Surrogate-model predictions

estimated r2SCAN+rVV10 gives Te(10$\bar{1}$0) deposited on ZnGeP$_2$(110) a work of separation of 0.55 J/m^2.

estimated r2SCAN+rVV10 predicts that FePt(101) deposited on Pd$_3$Sn(110) has a work of separation of 2.86 J/m^2.

estimated r2SCAN+rVV10 predicts that LiPd(0001) deposited on SrCaSi(001) (remark: this method failed a lab check: work of separation) has a work of separation of 2.21 J/m^2.

estimated r2SCAN+rVV10 gives NbGa$_3$(001) deposited on CuAlSe$_2$(110) (remark: this method failed a lab check: work of separation) a work of separation of 1.28 J/m^2.

estimated r2SCAN+rVV10 predicts that hexagonal NbN(10$\bar{1}$2) deposited on VFeSb(100) (remark: this method failed a lab check: work of separation) has a work of separation of 4.02 J/m^2.

estimated r2SCAN+rVV10 predicts that P63/mmc Hf(0001) on Fm-3m ThGe(100) has a work of separation of 2.81 J/m^2.

estimated r2SCAN+rVV10 predicts that Fd-3m SrPd2(111) on I4/mmm Ba2PbO4(110) (remark: this method failed a lab check: work of separation) has a work of separation of 1.73 J/m^2.

estimated r2SCAN+rVV10 predicts that Pt$_2$B(0001) deposited on Er(0001) has a work of separation of 4.59 J/m^2.